Surrogate-model predictions

The O-on-N substitution directly beside the Na-on-Ga substitution in wurtzite GaN was studied in surrogate HSE06 (remark: shallow levels aren't counted), where its position of the +1/0 level above the VBM equals 0.19 eV.
Within surrogate HSE06, the K_Zr-N_O complex in monoclinic ZrO2 is found to have a pair binding energy at total charge +2 of 3.36 eV.
Within ML-predicted HSE06, the nearest-neighbour configuration of the Fe_i defect and a vacancy on the O sublattice in rutile GeO2 is found to have a reaction energy gain for v_O(0) + Fe_i(0) → v_O–Fe_i(0) of 1.48 eV.
A complex of Cl in place of one O atom and a N atom occupying an O site in hexagonal La2O3 (space group P-3m1) was studied in ML-HSE06 (remark: shallow levels aren't counted), where its E(+2/+1) − E_VBM equals 2.01 eV.
Within surrogate HSE06, the Mg_In-W_In complex in crystalline InGaZnO4, with Ga and Zn ordered in rows (remark: shallow levels aren't counted) is found to have a thermodynamic charge transition level (+2/+1) from the valence band of 2.4 eV.
The O vacancy beside Cl on the O site in bixbyite In2O3 (space group Ia-3) was studied in surrogate HSE06, where its neutral-state association energy equals -0.05 eV.
K on Ga's site next to Zn on Ga's site in beta-Ga2O3 (space group C2/m) was studied in ML-predicted HSE06 (remark: shallow levels aren't counted), where its +1/0 thermodynamic level below the CBM equals 3.4 eV.
Within surrogate HSE06, a complex of a N_C substitution and Zn at a C site in 3C-SiC (space group F-43m) is found to have a binding energy for all-neutral constituents of 2.07 eV.
Within surrogate r2SCAN, Sb(i)(+5) in Y3Al5O12 (space group Ia-3d) (garnet) is found to have a hopping barrier for long-range diffusion of 2.11 eV.
Within ML-predicted HSE06, a nearest-neighbor pair of an extra, interstitial Ga atom and a Cl_i interstitial in zinc-blende GaP (space group F-43m) (remark: shallow levels aren't counted) is found to have a thermodynamic +1/0 level above the valence band of 1.06 eV.
Within ML-HSE06, mobile interstitial Pd carrying total charge +1 in GaSb (space group F-43m) (zinc-blende) is found to have a migration enthalpy of 0.26 eV.
Mobile interstitial Hf [+4] in rhombohedral LaAlO3 was studied in ML-HSE06, where its rate-limiting migration barrier equals 2.87 eV.
Mg on Al's site next to Sn on Al's site in wurtzite AlN was studied in estimated HSE06, where its charge-conserving binding energy for Mg_Al(-1) + Sn_Al(+1) → Mg_Al–Sn_Al(0) equals 0.56 eV.
S migration by the vacancy mechanism in Sc2O3 (space group Ia-3) (bixbyite, on O's site, paired with a vacancy of O, charge +2) was studied in ML-predicted HSE06, where its kinetic barrier to long-range diffusion equals 2.03 eV.
Within ML-predicted HSE06, the N_O-Na_Si pair in α-quartz SiO2 is found to have a binding energy (positive if they attract) (N_O(+1) + Na_Si(+1) → N_O–Na_Si(+2)) of 4.36 eV.
Substitutional As on the Mg sublattice next to Sn in place of one Mg atom in MgO (space group Fm-3m) was studied in ML-estimated HSE06, where its pair binding energy for a Fermi level at the conduction band's bottom equals 1.2 eV.